At the ML-DFT (r2SCAN) level, tetragonal Zn4BeTe5 (space group I-4) shows a G of 27.9 GPa. According to ML-r2SCAN+rVV10, cubic Mn2TiSn (space group Fm-3m) has a G of 46.5 GPa. According to ML-DFT (r2SCAN), tetragonal PrZn2Si2 (space group I4/mmm) has a G of 39.1 GPa. According to ML-DFT (r2SCAN), monoclinic La5Fe2Au5 (space group C2/m) has a G of 17.1 GPa. According to ML-DFT (r2SCAN), tetragonal TbCuSb2 (space group P4/nmm) has a G of 32.5 GPa. At the ML-DFT (r2SCAN) level, monoclinic Lu(SeO3)F (space group P2_1/m) shows a G of 27.4 GPa. At the ML-DFT (r2SCAN) level, rhombohedral LiY2CuSe4 (space group R3m) shows a G of 24.6 GPa. According to ML-DFT (r2SCAN), Sr4PtAu3 (space group Pmm2) has a G of 21.0 GPa.